Output of a DFT surrogate for materials that may not exist (not first-principles results)

With ML-PBEsol, we obtain for the (11-20) facet of Hf3TiSiHgC2 (P63/mmc, No. 194) a surface energy σ of 2.19 J m-2.
Calculations on BaPtGaSn2 (I4mm, No. 107) with ML-r²SCAN yield a predicted bandgap of 0.00 eV.
With ML-r2SCAN+U+rVV10 and HSE06, we obtain for CsMg4Cl9 (I41/a, No. 88) a static k value of 6.8.
Calculations on Na7Lu3MnSbO12 (C2, No. 5) with ML-r²SCAN yield a static k value of 11.6.